Values estimated by a neural network for materials that may not exist (not calculations)

Formula	Space group	System	Method	Occupied surface-state level above the bulk VBM [eV]
Cd2MgSe2S	Cmc2_1	(3 1 0) face	ML-r2SCAN+rVV10	0.200
Bi2PtCs2	Cmcm	(1 3 0) face	ML-r2SCAN+rVV10	0.138
CdCrCaTeO8	Cmcm	(1 1 0) face	ML-r2SCAN+U	0.441
Al2Se3	P6_3/m	(12-31) face	ML-r²SCAN	0.215
PbSb2Si2O8	P-3	(10-11) surface	ML-r²SCAN	0.378
orthorhombic TiLa2O5	-	(0 0 1) face	ML-r²SCAN	0.347
Li2UO2(BO3)	Cmcm	(021) surface	ML-r2SCAN+U	0.374
CdSO4	Cmcm	(0 1 0) face	ML-r²SCAN	0.397
BiMg2Y2La2SbO12	P-1	(2 0 1) face	ML-r2SCAN+U	0.340
C17H17N3O3	P-1	(0 1 0) face	ML-r²SCAN	0.161
VAlO3	P-1	(0 1 0) face	ML-r2SCAN+U	0.299
V2Ba2Te2O11	P2_1/m	(1 0 0) face	ML-r²SCAN	0.144
CsBeSO4F	Pnma	(1 0 1) face	ML-r²SCAN	0.67
V2ZrRaO8	P-3m1	(10-12) face	ML-r²SCAN	0.490
CaGaS2F	P4/nmm	(100) surface	ML-r²SCAN	0.312
TiF4	P-1	(1 0 -2) face	ML-r2SCAN+rVV10	0.316
Cr2CoO4	Fd-3m	(1 1 0) face	ML-r2SCAN+U	0.536
CeS2	Fm-3m	(1 1 0) face	ML-r²SCAN	0.195
Rb3CeNb2O8	P-3m1	(0001) surface	ML-r2SCAN+U	0.203
PtF4	Fdd2	(1 1 0) face	ML-r²SCAN	0.451
La2BaO4	Fd-3m	(1 0 0) face	ML-r²SCAN	0.370
CaMgV4Pb2O16	I-4m2	(001) surface	ML-r²SCAN	0.261
MoRhZnO4	Imma	(1 0 1) face	ML-r2SCAN+U	0.232
ZrTh3O8	Pm-3m	(1 1 0) face	ML-r²SCAN	0.274
Ge3ZnSe4	Pmn21	(010) surface	ML-r²SCAN	0.142
CaPdF6	R-3	(0001) surface	ML-r²SCAN	0.74
ZnNpF6	P-1	(1 1 0) face	ML-r2SCAN+U	0.369
Ba3Ta2O18As4	P-1	(0 1 0) face	ML-r²SCAN	0.245
Sn6SiTe8	P6_3mc	(10-10) face	ML-r²SCAN	0.138
Co2GaNb9O27	P3m1	(11-20) face	ML-r²SCAN	0.346
Sc2NiO4	P4_122	(0 0 1) face	ML-r2SCAN+U	0.372
YP2	Cc	(0 1 0) face	ML-r²SCAN	0.190